Within ML-DD-RSH-CAM, N_O in Sr₂CoTaO₆ (space group Fm3̄m, no. 225) (remark: further charges may be stable) is found to have a (+1/0) charge transition level above the VBM of 2.16 eV.